Machine-learning estimates, not calculations

At the ML-r²SCAN+rVV10 level, P63/mmc PtSn(10-10) on I-42d MgGeAs2(110) (remark: this method failed a lab check: work of separation) shows an ideal work of separation (W_sep) of 1.5 J/m2.
At the ML-r²SCAN+rVV10 level, R-3m Ba3Nb2O8(0001) on R-3c CaCO3(0001) shows an ideal work of separation (W_sep) of 0.4 J/m2.
According to ML-r²SCAN+rVV10, P42/mnm Ti2N(111) on Fm-3m ErAs(100) has an ideal work of separation (W_sep) of 2.4 J/m2.
At the ML-r²SCAN+rVV10 level, perovskite SrBiO3(10-1) covered by hexagonal WN(0001) (remark: this method failed a lab check: work of separation) shows an ideal work of separation (W_sep) of 4 J/m2.